Approximate values from a learned model for known or invented materials (not calculations):

[ML-r²SCAN+rVV10] NH4Pb(HSO4)(SO4)·2H2O (space group P-1): mean electron effective mass = 1.7 m_e
[ML-r²SCAN+U+rVV10] Ca3Ni10WO16 (space group P4/mbm): mean electron effective mass = 1.7 m_e
[ML-DFT (r2SCAN)] ZnWO4 (space group P2/c): mean electron effective mass = 1.5 m_e
[ML-r²SCAN+rVV10] SiSn8Ge3S16 (space group I-43m): mean electron effective mass = 0.9 m_e
[ML-DFT (r2SCAN)] Cu2HgSiTe2Se2 (space group P1): mean electron effective mass = 0.10 m_e
[ML-r²SCAN+rVV10] H22C23Cl2O8 (space group P-1): mean electron effective mass = 12 m_e
[ML-DFT (r2SCAN)] Rb2BaAs2O6 (space group C2/m): mean electron effective mass = 0.8 m_e
[ML-DFT (r2SCAN)] InCrUO6(NO3) (space group P2_1/c): mean electron effective mass = 22 m_e
[ML-DFT (r2SCAN)] MgZn3Se2S2 (space group Cm): mean electron effective mass = 0.19 m_e
[ML-DFT (r2SCAN)] YAg2SbS4 (space group P2/m): mean electron effective mass = 0.27 m_e
[ML-r²SCAN+rVV10] Sn10H26I2MgN6O8 (space group P-1): mean electron effective mass = 0.9 m_e
[ML-DFT (r2SCAN)] RbLaSi(CN2)4 (space group I-4): mean electron effective mass = 5 m_e
[ML-r²SCAN+rVV10] ZrTl2TeI6Br4 (space group P-1): mean electron effective mass = 1.5 m_e
[ML-r²SCAN+U] BaC2O4 (space group P-1): mean electron effective mass = 4 m_e
[ML-r²SCAN+rVV10] ZnIn2Te2S2 (space group C2): mean electron effective mass = 0.19 m_e
[ML-DFT (r2SCAN)] KGa(SO4)2 (space group C2/m): mean electron effective mass = 0.6 m_e
[ML-r²SCAN+U+rVV10] Cs4NiSbBr11 (space group I4/mmm): mean electron effective mass = 0.8 m_e
[ML-r²SCAN+U] CuWF6 (space group I4/mmm): mean electron effective mass = 2.1 m_e
[ML-DFT (r2SCAN)] Bi2Te3 (space group P-31c): mean electron effective mass = 0.18 m_e
[ML-DFT (r2SCAN)] TlLu(SO4)2 (space group P-3m1): mean electron effective mass = 0.8 m_e
[ML-r²SCAN+rVV10] Ge15H9Br2NO3 (space group P-1): mean electron effective mass = 0.9 m_e
[ML-r²SCAN+rVV10] K2TiSe3 (space group C222_1): mean electron effective mass = 1.4 m_e
[ML-r²SCAN+U] BaLaInFe2Pt2O11 (space group P2_1/c): mean electron effective mass = 4 m_e
[ML-HSE06 with spin-orbit coupling where it matters, over all directions] Mg2Sb2O7 (space group C2/m): mean electron effective mass = 0.4 m_e